Values estimated by a neural network for materials that may not exist:

Q: What does an ML model of a learned potential give for melt-quenched amorphous As–Te–Se–S (19 at.% As, 35 at.% Te, 3 at.% Se and 43 at.% S)?
A: The specific mass is 4.16 g/cm3.

Q: What does an ML model of a learned potential give for amorphous Ge65Ta35 oxynitride with 28% N?
A: The specific mass is 5.21 g/cm3.

Task: estimate the ML model of a learned potential result for melt-quenched amorphous Ga–Sb–Te–Se (24 at.% Ga, 13 at.% Sb, 51 at.% Te and 12 at.% Se).
Answer: specific mass 5.32 g/cm3

Task: estimate the ML model of a learned potential result for melt-quenched amorphous As–Te–Se (34 at.% As, 55 at.% Te and 11 at.% Se).
Answer: specific mass 5.30 g/cm3

Task: estimate the ML model of a learned potential result for melt-quenched amorphous Ge–As–S (7 at.% Ge, 12 at.% As and 81 at.% S).
Answer: specific mass 2.35 g/cm3

Task: estimate the ML model of a learned potential result for amorphous Ge17Sb19Te64.
Answer: specific mass 5.74 g/cm3

Task: estimate the ML model of a learned potential result for melt-quenched amorphous AlSiScTiOx (Al:Si:Sc:Ti = 42:35:14:9).
Answer: specific mass 2.75 g/cm3

Task: estimate the ML model of a learned potential result for melt-quenched amorphous Si–As–Se (15 at.% Si, 6 at.% As and 79 at.% Se).
Answer: specific mass 3.64 g/cm3